Machine-learning estimates, not calculations

BN in F-43m, Mg-on-B substitution and substitutional Sr on the B site on neighbouring sites by surrogate HSE06 (remark: shallow levels aren't counted) => ε(+2/+1) above the valence band maximum 0.14 eV
SiC in F-43m, I on Si moving with a neighbouring V_Si with charge +2, 3C by surrogate HSE06 => migration energy 6.1 eV
Hf0.5Zr0.5O2 in hafnia's polar orthorhombic form, with Hf and Zr in alternate (001) planes, complex of an Ag atom occupying a Zr site and Re substituting for Zr by ML-HSE06 => neutral complex dissociation energy 6.32 eV
alpha-Al2O3, nearest-neighbour pair of one Ca atom in place of a host Al atom and the Na-on-Al substitution by surrogate HSE06 => complex binding energy with E_F at mid-gap -0.74 eV
crystalline InGaZnO4, with Ga and Zn ordered in rows, one Be atom in place of a host Ga atom paired with a single Sr atom replacing Ga at nearest-neighbour distance by ML-estimated HSE06 (remark: shallow levels aren't counted) => +1/0 level relative to the VBM 0.49 eV
silicon, Be on Si's site next to C on Si's site by ML-estimated HSE06 => equilibrium binding energy at the conduction band's bottom 0.15 eV
β-Ga2O3 in C2/m, Al on the Ga site paired with Ba substituting for Ga by ML-HSE06 => binding energy (positive if they attract) (Al_Ga(0) + Ba_Ga(+1) → Al_Ga–Ba_Ga(+1)) 0.23 eV
2H-MoS2, Sc substituting for Mo beside Be on the Mo site by ML-predicted HSE06 => fixed-charge binding energy (q = -2) 0.58 eV
ZnS in F-43m, Sn on interstitial sites, q = +4, zinc-blende by ML-predicted r2SCAN => migration barrier 1.94 eV
monoclinic HfO2, titanium replacing a hafnium atom paired with a hydrogen atom at an interstitial site by ML-predicted HSE06 => binding energy with pair and constituents neutral 2.28 eV
beta-Si3N4, first-neighbour pair formed by one Be atom in place of a host Si atom and substitutional C on the N site by ML-HSE06 => energy released by the reaction Be_Si(-2) + C_N(-1) → Be_Si–C_N(-3) -1.99 eV
argutite (GeO2), Al_Ge-Si_O complex by estimated HSE06 (remark: shallow levels aren't counted) => ε(-1/-2) above the valence band maximum 3.23 eV
wurtzite BeO, Fe at a site normally held by Be directly beside a vacancy on the Be sublattice by ML-estimated HSE06 => binding energy (positive if they attract) (Fe_Be(-2) + v_Be(-2) → Fe_Be–v_Be(-4)) -1.34 eV
zinc-blende GaAs, Si on Ga's site next to interstitial Co by estimated HSE06 (remark: shallow levels aren't counted) => transition level above valence band (+2/0) 1.26 eV
germanium, Be on Ge's site next to interstitial H by ML-HSE06 => binding energy (positive if they attract) (Be_Ge(-2) + H_i(+1) → Be_Ge–H_i(-1)) 1.12 eV
hexagonal GaN, 1NN complex of one Fe atom in place of a host Ga atom with the Ga interstitial by ML-predicted HSE06 => equilibrium binding energy at mid-gap 2.03 eV